Estimates from a network trained on simulations for materials that may not exist

## Cu$_{4}$YLi$_{2}$Sb$_{4}$ [P2/m]
ML-DFT-r2SCAN results
real dielectric function ε$_{1}$(633 nm): 10.8

## Er2Mg4CuNi2Sn3 [P3m1]
ML-DFT-r2SCAN results
real dielectric function ε$_{1}$(633 nm): 5.8

## NiY$_{2}$Sc [P$\bar{3}$1m]
ML-DFT-r2SCAN results
real dielectric function ε$_{1}$(633 nm): -0.4

## BaSr3Ni12Au4 [C2/m]
ML-DFT-r2SCAN results
real dielectric function ε$_{1}$(633 nm): -4.0

## ZrVCaSi$_{2}$ [I$\bar{4}$m2]
ML-DFT-r2SCAN results
real dielectric function ε$_{1}$(633 nm): 6.0

## NbAlLa$_{3}$ [Pm$\bar{3}$m]
ML-DFT-r2SCAN results
real dielectric function ε$_{1}$(633 nm): -5.6

## AlAuSc [P$\bar{6}$2m]
ML-DFT-r2SCAN results
real dielectric function ε$_{1}$(633 nm): -1.3

## Al$_{3}$Pt$_{2}$Ca [C2/m]
ML-DFT-r2SCAN results
real dielectric function ε$_{1}$(633 nm): -12.5

## SnNi$_{24}$Ti$_{9}$Hf$_{2}$ [P$\bar{3}$m1]
ML-DFT-r2SCAN results
real dielectric function ε$_{1}$(633 nm): 4.8

## Al$_{2}$GaSc [P4/mmm]
ML-DFT-r2SCAN results
real dielectric function ε$_{1}$(633 nm): 8.3

## Pt$_{5}$Sr$_{2}$Si$_{3}$ [Ibam]
ML-DFT-r2SCAN results
real dielectric function ε$_{1}$(633 nm): -6.4

## CaMg4Ge2 [P42/mnm]
ML-DFT-r2SCAN results
real dielectric function ε$_{1}$(633 nm): 4.5

## PtAg$_{3}$Li$_{2}$O$_{8}$ [R$\bar{3}$m]
ML-r2SCAN+U results
real dielectric function ε$_{1}$(633 nm): 5.5

## Al$_{2}$Ag$_{15}$Sr$_{2}$ [R$\bar{3}$m]
ML-DFT-r2SCAN results
real dielectric function ε$_{1}$(633 nm): -17.4

## SnTi$_{4}$C$_{2}$ [Cmcm]
ML-DFT-r2SCAN results
real dielectric function ε$_{1}$(633 nm): 5.8

## CuPd$_{8}$Ti$_{2}$ [C2/m]
ML-DFT-r2SCAN results
real dielectric function ε$_{1}$(633 nm): 1.2

## Cu$_{12}$Sc$_{6}$Zr$_{2}$HfGe$_{12}$ [Cmmm]
ML-DFT-r2SCAN results
real dielectric function ε$_{1}$(633 nm): 7.9

## RhRuGa$_{2}$Mn$_{4}$ [F$\bar{4}$3m]
ML-DFT-r2SCAN results
real dielectric function ε$_{1}$(633 nm): 4.8

## Si$_{4}$AsTeSe$_{2}$ [P2/m]
ML-r2SCAN+rVV10 results
real dielectric function ε$_{1}$(633 nm): 9.5

## Y$_{9}$SiTe$_{8}$C$_{2}$S [P$\bar{6}$m2]
ML-DFT-r2SCAN results
real dielectric function ε$_{1}$(633 nm): 10.4

## InAl$_{3}$ [Pm$\bar{3}$n]
ML-DFT-r2SCAN results
real dielectric function ε$_{1}$(633 nm): -49.2

## Al$_{3}$Si$_{2}$Mo [R3m]
ML-DFT-r2SCAN results
real dielectric function ε$_{1}$(633 nm): 15.7

## ZnCoMg$_{4}$ [I4/mcm]
ML-DFT-r2SCAN results
real dielectric function ε$_{1}$(633 nm): -11.3

## Y3SbPO [P21/m]
ML-DFT-r2SCAN results
real dielectric function ε$_{1}$(633 nm): 8.2

## ScAs3Ti2 [Pnc2]
ML-DFT-r2SCAN results
real dielectric function ε$_{1}$(633 nm): 7.2

## MnNbNi9P7 [Ibam]
ML-DFT-r2SCAN results
real dielectric function ε$_{1}$(633 nm): 1.4

## RuHfGe [P$\bar{6}$2m]
ML-DFT-r2SCAN results
real dielectric function ε$_{1}$(633 nm): 12.6

## CuFeLuGe$_{2}$ [I$\bar{4}$m2]
ML-DFT-r2SCAN results
real dielectric function ε$_{1}$(633 nm): 1.7

## Y$_{3}$Si$_{2}$Se [Immm]
ML-DFT-r2SCAN results
real dielectric function ε$_{1}$(633 nm): 2.0

## TaNi$_{4}$O$_{4}$ [I4/m]
ML-DFT-r2SCAN results
real dielectric function ε$_{1}$(633 nm): 4.3

## HgTe$_{8}$Pt$_{4}$Au$_{9}$ [I4/mmm]
ML-DFT-r2SCAN results
real dielectric function ε$_{1}$(633 nm): -3.9

## Y3NbZn3Ga3Ir2 [I-42m]
ML-DFT-r2SCAN results
real dielectric function ε$_{1}$(633 nm): 1.5